Estimates, from a fitted model

# ML-estimated band gap [electron volts]; ML-estimated highest optical phonon frequency [cm⁻¹]; ML-estimated Debye characteristic temperature [K]
CaCu₃Si₀.₄₂Ti₃.₅₈O₁₂: 1.7 808 639
KTb2CuSe4: 1.6 203 225
Cl₁₂Mn₂MoRb₄: 2.4 336 195
MgLa₂Ni₁.₉Mn₀.₁O₆: 2.8 699 441
B₁₀Na₂S₁₇Tl₂: 2.8 967 234
Mo₀.₇₇W₀.₂₃S₀.₆₂Se₁.₃₈: 1.7 434 270
HfClN₀.₉₉P₀.₀₁: 3.1 641 261
HfS₁.₈₆Se₀.₁₄: 1.7 335 232
Sn0.82Al0.18O2: 4.1 821 570
Ca₂Mn₀.₈₅FePb₀.₁₅O₅: 1.7 734 468
CrSe₃Si: 1.1 563 262
AuGaTe₂: 0.73 200 177
Ag₂P₄S₁₁ (C2/m): 2.3 607 204
VZn2I0.97Br0.03O7 (Pc): 3.3 944 307
Cd₀.₄Ga₀.₈Sb₀.₆Te₀.₂: 0.64 231 199
KO₁₂Se₂Ta₃ (P3̄m1): 4.0 979 307